Estimates, from a fitted model

# ML-estimated workfunction [eV]; ML-estimated highest phonon frequency [cm^-1]; ML-estimated volume per atom [Å³]
Cu0.7Ag0.3BiP2Se6 is 5.3 460 24.9
samarium strontium boride Sm0.41Sr0.59B6 is 2.7 1200 9.86
Ge2Li8Mg6Si3 is 3.4 390 17.87
P2Se6Sn is 4.8 440 26.0
cubic barium strontium oxide BaSr3O (Pm-3m) is 2.6 160 40.0
ClSSb is 5.1 340 25.1
Cd2Mg2ZnTe5 is 5.0 280 32.0
As0.06P0.94 is 4.7 510 20.4
Ca2O is 2.9 340 24.9
CuSe27Ti6Tl5 is 5.2 330 25.2
lanthanum strontium boride La0.06Sr0.94B6 is 3.0 1200 10.65
hexagonal Hf0.95Pr0.05 intermetallic (P63/mmc) is 3.8 150 22.9
tetragonal cesium iron phosphide CsFe2P2 (I4/mmm) is 1.5 410 21.0
CdH2C2BrSb3 is 4.5 2000 21.8
calcium magnesium sulfide Ca0.31Mg0.69S is 4.4 340 19.38
P63/mmc F is 6.6 1100 15.11
manganese silicide Mn6Si5 is 4.4 460 11.93